About these data: all values are estimated by a machine-learned model of the named method and are neither calculated nor measured. Some random noise has been added.

Next is the Zn interstitial attached to a cluster of two N substituted next to a vacancy in diamond-cubic Ge (Fd-3m) (remark: all defects neutral), where ML-HSE06 hybrid DFT puts the interstitial-to-cluster binding energy at about 3.8 eV.
At the ML-r²SCAN+rVV10 level, the relaxed separation energy per unit area for Cu(001) deposited over an amount of Cl equivalent to 0.83 ML on B-ended TiB₂(0001) (remark: this method has passed no lab check, and failed one on pairs that react) is about 1.46 J m-2.
The entry for the vacancy-Zr pair (V<sub>O</sub>–Zr<sub>i</sub>) in anatase TiO<sub>2</sub> records the ML-HSE06 hybrid DFT binding energy (positive if they attract) (between neutral defects) as -0.2 eV.
Estimated binding energy (positive if they attract) (between neutral defects) for the Ti–P complex (Ti_Mo–P_S) in 2H-molybdenum disulphide (ML-HSE06 hybrid DFT): 0.4 eV.
Note that the ML-HSE06 hybrid DFT binding energy of the complex for neutral pair from neutral constituents (isolated defects minus complex) for a vacancy of Sn next to As on Sn's site in alpha-SnO (P4/nmm) is 0.9 eV.
In the ML-r2SCAN meta-GGA description of the Cr(110)/VSi-ended V₃Si(001) boundary decorated with 8.4e14 B atoms per square centimetre (remark: not checked against measurements), the relaxed adhesion energy (work per area to split the interface, minimized over which surface keeps the impurity) is about 5.0 J m-2.
Next is Ag at an interstitial site at the interface of Si(001) with an overlayer of HfRh (relaxed from COD 1522742) (remark: an idealized interface), where ML-r2SCAN meta-GGA puts the interface segregation energy (referenced to the dopant inside the semiconductor, negative if the best interface site attracts it) at -2.5 eV.
Based on ML-HSE06 hybrid DFT, the trapping energy (energy released when the neutral cluster binds one more neutral interstitial) for the vacancy-dopant cluster CV in diamond-cubic Ge (Fd-3m) after capturing interstitial C is estimated at about 3.6 eV.
When a substitutional W impurity adjacent to an interstitial H atom in Si-I is treated with ML-HSE06 hybrid DFT, the binding energy (positive if they attract) (between neutral defects) is 2.4 eV.
The table lists the ML-r2SCAN meta-GGA dopant segregation energy (best interface site relative to the semiconductor interior, negative if the interface is preferred) for one N atom in place of a host Si atom sitting between the TiAl₃ film and the Si(111) surface (remark: an idealized interface) as -2.2 eV.
For the pairing energy for neutral pair from neutral constituents (positive if bound) of the boron–tantalum complex (B_i–Ta_Si) in zinc blende SiGe (an ordered alloy), ML-HSE06 hybrid DFT yields about 1.99 eV.
With ML-r2SCAN meta-GGA, the segregation energy per atom (most stable interface position minus a position inside the semiconductor) for a single B atom replacing Si at the ScIr/SiGe(110) interface (remark: an idealized interface) is -0.1 eV.
If you need the work of adhesion (energy per area to part the interface into relaxed surfaces, leaving the impurity where the energy is lower) for an overlayer of TiN(001) on Ti-ended Ti₂AlC(0001) with 1.0e15 atoms/cm² of B at the buried interface (remark: this method has passed no lab check, and failed one on pairs that react), ML-r²SCAN+rVV10 gives 2.69 J m-2.
Here the binding energy of the complex (neutral pair from neutral constituents, positive = bound) for a defect pair of Sb replacing Ge and Sn replacing Si in zinc blende SiGe (modeled as an ordered alloy) is given by ML-HSE06 hybrid DFT as 0.4 eV.
